Estimated by a model fitted to DFT

Crystal	Symmetry	Case	Theory	Remark	Result
wurtzite gallium nitride	P6$_3$mc	$\mathrm{Cu_{i}}$-$\mathrm{O_{N}}$	surrogate HSE06	-	binding energy (neutral defects, positive means attraction) 1.18 eV
zinc telluride (ZnTe)	F$\bar{4}$3m	$\mathrm{Mn_{i}}$-$\mathrm{P_{Zn}}$	ML-predicted HSE06	shallow levels aren't counted	(+1/0) thermodynamic transition level above the valence band edge 0.8 eV
baddeleyite-type hafnia	-	$\mathrm{N_{O}}$-$\mathrm{Be_{Hf}}$	ML-estimated HSE06	-	binding energy ($\mathrm{Be_{Hf}}$[0] + $\mathrm{N_{O}}$[+3] ⇌ ($\mathrm{Be_{Hf}}$-$\mathrm{N_{O}}$)[+3], positive means attraction) 4.65 eV
beta-silicon nitride	-	$\mathrm{Ge_{Si}}$-$\mathrm{Be_{Si}}$	estimated HSE06	-	binding energy (n-type limit, E$_F$ = E$_c$, positive means attraction) -1.46 eV
c-silicon	-	$\mathrm{Si_{i}}$-$\mathrm{Fe_{i}}$	ML-estimated HSE06	-	binding energy ($\mathrm{Fe_{i}}$[0] + $\mathrm{Si_{i}}$[0] ⇌ ($\mathrm{Fe_{i}}$-$\mathrm{Si_{i}}$)[0], positive means attraction) 1.55 eV
tungsten disulfide (WS$_2$)	P6$_3$/mmc	Ta interstitial migration, bulk 2H, q=+3	ML-estimated r²SCAN	-	migration barrier 1.46 eV
tin dioxide (SnO$_2$)	P4$_2$/mnm	Hf interstitial migration, rutile, q=+2	ML-r²SCAN	-	migration barrier 1.89 eV
wurtzite zinc oxide	P6$_3$mc	$\mathrm{C_{i}}$-$\mathrm{Ti_{Zn}}$	estimated HSE06	shallow levels aren't counted	(+2/+1) thermodynamic transition level above the valence band edge 2.15 eV
alpha-quartz germania	-	$\mathrm{Sc_{Ge}}$-$\mathrm{P_{O}}$	ML-HSE06	-	binding energy ($\mathrm{P_{O}}$[+3] + $\mathrm{Sc_{Ge}}$[+1] ⇌ ($\mathrm{P_{O}}$-$\mathrm{Sc_{Ge}}$)[+4], positive means attraction) 4.63 eV
C	Fd-3m	N on C's site next to Si on C's site	surrogate HSE06	-	binding energy (neutral defects, positive means attraction) 1 eV
magnesium oxide (MgO)	Fm$\bar{3}$m	$\mathrm{Fe_{i}}$-$\mathrm{V_{Mg}}$	ML-HSE06	shallow levels aren't counted	(0/-1) thermodynamic transition level above the valence band edge 4 eV
3C-silicon carbide	F$\bar{4}$3m	$\mathrm{Cl_{i}}$-$\mathrm{V_{Si}}$	surrogate HSE06	-	binding energy (neutral defects, positive means attraction) 4.74 eV
cubic gallium phosphide	-	$\mathrm{Nb_{Ga}}$-$\mathrm{As_{P}}$	ML-predicted HSE06	-	binding energy ($\mathrm{As_{P}}$[0] + $\mathrm{Nb_{Ga}}$[+2] ⇌ ($\mathrm{As_{P}}$-$\mathrm{Nb_{Ga}}$)[+2], positive means attraction) 0.08 eV
alpha-Al2O3	R-3c	Ca on Al's site next to Mn on Al's site	ML-predicted HSE06	-	binding energy ($\mathrm{Ca_{Al}}$[-1] + $\mathrm{Mn_{Al}}$[+1] ⇌ ($\mathrm{Ca_{Al}}$-$\mathrm{Mn_{Al}}$)[0], positive means attraction) 0.8 eV
hexagonal lanthana	P$\bar{3}$m1	$\mathrm{K_{i}}$-$\mathrm{Mg_{La}}$	estimated HSE06	-	binding energy (n-type limit, E$_F$ = E$_c$, positive means attraction) 0.38 eV
diamond-cubic germanium	-	$\mathrm{Cr_{i}}$-$\mathrm{Ca_{Ge}}$	ML-HSE06	-	binding energy ($\mathrm{Ca_{Ge}}$[-2] + $\mathrm{Cr_{i}}$[+2] ⇌ ($\mathrm{Ca_{Ge}}$-$\mathrm{Cr_{i}}$)[0], positive means attraction) 1.58 eV
cubic indium(III) oxide	-	$\mathrm{Sr_{In}}$-$\mathrm{Ca_{In}}$	surrogate HSE06	-	binding energy ($\mathrm{Ca_{In}}$[0] + $\mathrm{Sr_{In}}$[+1] ⇌ ($\mathrm{Ca_{In}}$-$\mathrm{Sr_{In}}$)[+1], positive means attraction) 1.01 eV
CuAu-I ordered InGaAs$_2$	-	$\mathrm{As_{i}}$-$\mathrm{P_{Ga}}$, ordered alloy	ML-estimated HSE06	-	binding energy ($\mathrm{P_{Ga}}$[0] + $\mathrm{As_{i}}$[+1] ⇌ ($\mathrm{P_{Ga}}$-$\mathrm{As_{i}}$)[+1], positive means attraction) 1.3 eV
HZO (HfZrO$_4$)	Pc	$\mathrm{Sr_{Hf}}$-$\mathrm{Cd_{Zr}}$, ordered alloy	surrogate HSE06	-	binding energy ($\mathrm{Cd_{Zr}}$[0] + $\mathrm{Sr_{Hf}}$[+1] ⇌ ($\mathrm{Cd_{Zr}}$-$\mathrm{Sr_{Hf}}$)[+1], positive means attraction) 0.85 eV
beryllium oxide (BeO)	P6$_3$mc	Ru interstitial migration, wurtzite, q=+3	ML-estimated r²SCAN	-	migration barrier 2.41 eV
zinc-blende SiGe	F$\bar{4}$3m	$\mathrm{Sn_{Si}}$-$\mathrm{P_{Ge}}$, ordered alloy	estimated HSE06	shallow levels aren't counted	(+1/0) thermodynamic transition level above the valence band edge 1 eV
2H-WSe2	P63/mmc	Al on W's site next to Zn on W's site	estimated HSE06	-	binding energy ($\mathrm{Al_{W}}$[-1] + $\mathrm{Zn_{W}}$[-1] ⇌ ($\mathrm{Al_{W}}$-$\mathrm{Zn_{W}}$)[-2], positive means attraction) 0.32 eV
tetragonal STO	I4/mcm	$\mathrm{K_{Sr}}$-$\mathrm{C_{Sr}}$	estimated HSE06	-	binding energy (n-type limit, E$_F$ = E$_c$, positive means attraction) 0.05 eV
cubic CeO₂	-	Fe replacing Ce adjacent to Ta replacing Ce	ML-estimated HSE06	-	binding energy ($\mathrm{Fe_{Ce}}$[-2] + $\mathrm{Ta_{Ce}}$[+1] ⇌ ($\mathrm{Fe_{Ce}}$-$\mathrm{Ta_{Ce}}$)[-1], positive means attraction) 0.63 eV